Machine-learning estimates, not calculations

F at the C position paired with Cl at the C position in 4H-carborundum was studied in ML-estimated HSE, where its E<sub>b</sub> ((Cl<sub>C</sub>-F<sub>C</sub>)<sup>-1</sup> from Cl<sub>C</sub><sup>-1</sup> + F<sub>C</sub><sup>0</sup>, energy cost of separating the pair) equals 1.81 eV.
Within ML-predicted r²SCAN, Fe migration by the interstitial mechanism in GaAs (F-43m) (zinc-blende, charge +3) is found to have a migration barrier of 0.82 eV.
A native O interstitial paired with Te at the O position in bixbyite yttrium sesquioxide was studied in surrogate HSE, where its E<sub>b</sub> ((Te<sub>O</sub>-O<sub>i</sub>)<sup>-2</sup> from Te<sub>O</sub><sup>0</sup> + O<sub>i</sub><sup>-2</sup>, energy cost of separating the pair) equals 0.59 eV.
Within ML-estimated HSE, an interstitial Cr atom paired with Sc at the B position in h-boron nitride (remark: shallow levels aren't counted) is found to have a (+2/+1) charge transition level above the VBM of 1.64 eV.